Machine-learning estimates, not calculations

According to ML-predicted r2SCAN+rVV10, cubic Cu₃VS₄(100) deposited on tetragonal K₂HgO₂(001) has an interface separation energy of 0.83 J/m^2.

According to ML-predicted r2SCAN+rVV10, pyrochlore Bi₂Ir₂O₇(100) deposited on fcc Au(100) has an interface separation energy of 1.06 J/m^2.

According to ML-predicted r2SCAN+rVV10, cubic K₂SiF₆(110) deposited on orthorhombic LaGaO₃(100) has an interface separation energy of 0.54 J/m^2.

According to ML-predicted r2SCAN+rVV10, tetragonal Ir₃Si(001) deposited on rhombohedral CaCN₂(01-12) (remark: this method failed a lab check: work of separation) has an interface separation energy of 1.05 J/m^2.